Machine-learning estimates, not calculations

| formula | space group | case | theory | remark | result |
|---|---|---|---|---|---|
| alpha-alumina | - | O_{i}-Ca_{Al} complex | ML-predicted HSE06 | - | pairing energy for EF at the VBM (positive means attraction) 0.63 eV |
| polar orthorhombic hafnium oxide | - | I_{i} diffusion, charge state +3 | estimated r2SCAN | - | migration barrier 1.79 eV |
| gallium arsenide (GaAs) | - | Fe_{i}-Be_{Ga} complex | estimated HSE06 | - | pairing energy for neutral pair from neutral constituents (positive means attraction) 1.3 eV |
| indium phosphide (InP) | - | Sn_{In}-Ca_{In} complex | surrogate HSE06 | - | pairing energy for neutral pair from neutral constituents (positive means attraction) 1.65 eV |
| 4H-silicon carbide | - | Cl_{C}-Al_{Si} complex | ML-predicted HSE06 | - | pairing energy for EF at the CBM (positive means attraction) 0.58 eV |
| h-BN | P63/mmc | P on B's site next to Sn on B's site | ML-predicted HSE06 | shallow levels aren't counted | (-1/-2) CTL above the VBM 5.44 eV |
| alpha-quartz silica | P3_221, No. 154 | C_{i}-Zr_{Si} complex | estimated HSE06 | shallow levels aren't counted | acceptor ionization energy (0/-1) 5.23 eV |
| silicon (Si) | - | Mn_{i}-Co_{i} complex | surrogate HSE06 | - | pairing energy for (Co_{i}-Mn_{i})⁺¹ from Co_{i}⁺¹ + Mn_{i}⁰ (positive means attraction) 0.47 eV |
| 2H-molybdenum disulfide | - | Se_{S}-Hf_{Mo} complex | estimated HSE06 | shallow levels aren't counted | (0/-1) CTL below the CBM 1.25 eV |
| rhombohedral lanthanum aluminate | R-3c, No. 167 | Ge_{La}-Ge_{La} complex | ML-estimated HSE06 | - | pairing energy for EF at the VBM (positive means attraction) 0.43 eV |
| tungstenite (tungsten disulfide) | P6_3/mmc, No. 194 | V_{S}-In_{W} complex | ML-estimated HSE06 | shallow levels aren't counted | (-1/-2) CTL below the CBM 0.98 eV |
| InGaZnO4 | P2/m | F on O's site next to Zr on Ga's site, an ordered alloy | estimated HSE06 | - | pairing energy for neutral pair from neutral constituents (positive means attraction) -0.3 eV |